Estimates, from a fitted model

# ML-estimated melting point T_m [K]; ML-estimated linear thermal expansion coefficient [10⁻⁶/K]; ML-estimated atomic volume [Å³ per atom]; ML-estimated polycrystalline Young's modulus [GPa]
Y9Ta3SnP2O28 | 2100, 6.9, 12.6, 173
hexagonal BaSb (No. 194) | 1500, 16.2, 41, 42.7
MnMo2 | 2000, 8.9, 14.5, 244
Na3NdI6 | 800, 36.1, 40, 16.1
RbFe2 | 860, 25.2, 26, 28.9
PrPRu | 2000, 9.3, 19.5, 130
IF3 | 350, 35.3, 17.3, 22.8
NdO2 | 2400, 11.9, 13.9, 165